Estimates for ideal, clean interfaces

the trigonal Sb₂Te(0001)/trigonal SrMg₂Sb₂(0001) interface was studied in ML-r²SCAN+rVV10 (remark: this method failed a lab check: work of separation), where its separation work equals 0.37 J/m².
Within ML-r²SCAN+rVV10, the orthorhombic Rh₂S₃(100)/SiC(100) [F4̄3m] interface is found to have a separation work of 3.64 J/m².